compound & theory & remark & VBO (first layer relative to the second layer) [eV] \\
\hline
interface of Al$_{0.6875}$Ga$_{0.3125}$As$_{0.5}$P$_{0.5}$ with GaAs (substrate: GaAs(001)) & ML-HSE06 + spin-orbit coupling & this method failed a lab check & -0.57 \\
interface of Ga$_{0.8125}$In$_{0.1875}$As with Al$_{0.75}$In$_{0.25}$As (substrate: InAs(001)) & ML-HSE06 + spin-orbit coupling & this method failed a lab check & 0.42 \\
interface of Si$_{0.28125}$Ge$_{0.59375}$Sn$_{0.125}$ with Ge$_{0.5}$Si$_{0.5}$ (substrate: Si$_{0.9375}$Ge$_{0.0625}$(001)) & ML-HSE06 + spin-orbit coupling & this method failed a lab check & 0.54 \\
interface of Ge$_{0.90625}$Si$_{0.09375}$ with AlAs (substrate: AlAs$_{0.625}$P$_{0.375}$(001)) & ML-HSE06 + spin-orbit coupling & this method failed a lab check & 1.19 \\
interface of Al$_{0.6875}$In$_{0.3125}$As with In$_{0.25}$Al$_{0.5625}$Ga$_{0.1875}$As (substrate: In$_{0.25}$Ga$_{0.75}$As(001)) & ML-HSE06 + spin-orbit coupling & this method failed a lab check & -0.03 \\
interface of In$_{0.125}$Ga$_{0.875}$As$_{0.1875}$Sb$_{0.8125}$ with In$_{0.75}$Al$_{0.1875}$Ga$_{0.0625}$As (substrate: GaSb(001)) & ML-HSE06 + spin-orbit coupling & this method failed a lab check & 0.54 \\
GaAs/In0.5Al0.5As0.625P0.375 on GaAs(001) & ML-HSE06 + spin-orbit coupling & this method failed a lab check & 0.31 \\
In0.75Al0.25As/Al0.75Ga0.25As0.25Sb0.75 on GaSb(001) & ML-HSE06 + spin-orbit coupling & this method failed a lab check & -0.26 \\
interface of Ga$_{0.875}$Al$_{0.125}$P with Al$_{0.875}$In$_{0.125}$As (substrate: GaAs(001)) & ML-HSE06 + spin-orbit coupling & this method failed a lab check & 0.07 \\
Si0.71875Ge0.28125/Si0.96875Ge0.03125 on Ge(001) & ML-HSE06 + spin-orbit coupling & this method failed a lab check & 0.11 \\
Al0.4375Ga0.5625Sb/AlP on GaAs0.875Sb0.125(001) & ML-HSE06 + spin-orbit coupling & this method failed a lab check & 1.69 \\
interface of Ga$_{0.625}$Al$_{0.375}$Sb with In$_{0.625}$Ga$_{0.375}$As$_{0.75}$Sb$_{0.25}$ (substrate: In$_{0.75}$Al$_{0.25}$As(001)) & ML-HSE06 + spin-orbit coupling & this method failed a lab check & 0.30 \\
interface of InP with In$_{0.3125}$Ga$_{0.6875}$As$_{0.9375}$P$_{0.0625}$ (substrate: InP(110)) & ML-HSE06 + spin-orbit coupling & this method failed a lab check & -0.50 \\
interface of Cd$_{0.5625}$Zn$_{0.4375}$Se with InP$_{0.5625}$As$_{0.4375}$ (substrate: In$_{0.375}$Al$_{0.625}$As(001)) & ML-HSE06 + spin-orbit coupling & this method failed a lab check & -0.66 \\
Zn0.5Mg0.5S0.125Se0.875/In0.125Ga0.875As on ZnSe(001) & ML-HSE06 + spin-orbit coupling & this method failed a lab check & -1.44 \\
In0.75Al0.25As/In0.3125Ga0.6875Sb on In0.8125Ga0.1875P(001) & ML-HSE06 + spin-orbit coupling & this method failed a lab check & -1.08 \\